Estimated by a model fitted to DFT

ML-r2SCAN gives interstitial B atoms, q = +1 in hafnon, HfSiO4 a long-range migration barrier of 1.1 eV.
estimated HSE06 gives Pt migration by the interstitial mechanism in BAs (space group F-43m) (zinc-blende, charge +2) a migration barrier of 1.81 eV.
ML-predicted r2SCAN predicts that the interstitial Re atom in the +3 charge state in La2O3 (hexagonal) has a long-range migration barrier of 2.04 eV.
surrogate r2SCAN predicts that Hf_int in the +2 charge state in bixbyite In2O3 has a long-range migration barrier of 1.93 eV.
ML-estimated r2SCAN gives Mn on interstitial sites [+2] in bixbyite Sc2O3 a migration enthalpy of 1.07 eV.
ML-estimated r2SCAN predicts that substitutional Cu on the Si sublattice diffusing with a Si vacancy carrying total charge +1 in SiC (3C) has a migration enthalpy of 4.38 eV.
ML-estimated r2SCAN gives the 0 state of the S_O-V_O pair in ZrO2 (tetragonal) a long-range migration barrier of 2.58 eV.
ML-predicted r2SCAN gives diffusing Mn interstitials in charge state +2 in anatase TiO2 a long-range migration barrier of 0.82 eV.
ML-HSE06 gives the -1 state of Br_Te bound to a nearest-neighbour Te vacancy in zinc-blende ZnTe a kinetic barrier to long-range diffusion of 2.17 eV.
estimated r2SCAN predicts that the -2 state of C-site Se with an adjacent C vacancy in C (space group Fd-3m) (diamond-cubic) has an activation energy for migration of 8.53 eV.
ML-predicted r2SCAN predicts that the +3 state of interstitial Sb atoms in Si (space group Fd-3m) (diamond-cubic) has a migration energy of 1.53 eV.